| Compound | Space group | System | Theory | Remark | Result |
|---|---|---|---|---|---|
| a-SiO2/a-HfO2 heterostructure with a ternary oxide interlayer of 50 cation% Ge and 50 cation% Ra | - | - | ML-r2SCAN | a learned potential made the glass; this method failed a lab check; the HfO2 is largely crystalline | threshold shift -0.783 V |
| orthorhombic CaGeSi2SnSr (211) | Fmmm | - | ML-r2SCAN | - | work function 3.67 eV |
| Pt (111) deposited on MgB7 (010) | - | - | ML-r2SCAN+rVV10 with HSE06 band edges | this method failed a lab check | electron barrier 1.37 eV |
| SrZn2Fe(PO4)3 | Imma | Sr migration by the interstitial mechanism, charge: 2, path: the easiest | ML-r2SCAN+U on a learned potential's paths | - | migration barrier 0.71 eV |